Within ML-HSE06 with spin-orbit coupling where it matters, over all directions, GeP (P-6c2, no. 188) (carriers: electrons) is found to have an effective mass of electrons of 0.33 m_e.
hafnium digermanide (021) on a MgAl2Se4 (0001) substrate was studied in ML-r²SCAN+rVV10 (remark: this method failed a lab check), where its ideal work of separation equals 0.23 J m-2.
non-crystalline Sn0.68Zn0.13Ga0.12In0.07Ox was studied in ML-r2SCAN (remark: a learned potential made the glass), where its total dielectric constant (electronic + ionic) equals 14.5.
Sc5PbO8(111) surface (F-43m, no. 216) was studied in ML-r²SCAN+rVV10, where its surface formation energy equals 0.92 J m-2.